ML-r²SCAN gives Ba at infinite dilution in columbium (Nb) (No. 191) an enthalpy of solution from the pure element of 4.10 eV. ML-r²SCAN predicts that ZnHfErSi2(331) (No. 216) has an E_surf of 1.32 J m-2. ML-DD-RSH-CAM gives Na at the Ba position in Mg2BaSb2 (No. 164) (remark: further charges may be stable) an ε(0/-) − Ev of 0.00 eV. ML-r²SCAN predicts that V2PdC (P63/mmc) has an intraband plasma frequency of 4.35 eV. ML-r2SCAN with HSE06 band edges predicts that LaGa2 in contact with AlGaN2(10-10) (remark: this method failed a lab check) has an electron injection barrier of 1.80 eV. ML-HSE06+SOC gives the interface of In0.4375Ga0.5625As0.4375Sb0.5625 with In0.375Ga0.625As0.375Sb0.625, pseudomorphic on InAs(110) (remark: this method failed a lab check) a conduction band step from In0.4375Ga0.5625As0.4375Sb0.5625 to In0.375Ga0.625As0.375Sb0.625 of 0.04 eV. ML-r²SCAN predicts that Ti3Y4O12 (No. 148) has a clamped-ion dielectric permittivity ε(∞) of 5.25. ML-r²SCAN predicts that a neutral O vacancy in TiIr3O8 (Immm) (O-rich) has an energy of formation of 3.68 eV.